Estimated by a model fitted to DFT

formula	space group	system	theory	remark	transition level above valence band (+1/0) [eV]
monoclinic HfO2	P21/c	Ta on Hf's site next to W on Hf's site	estimated HSE06 hybrid DFT	shallow levels aren't counted	4.5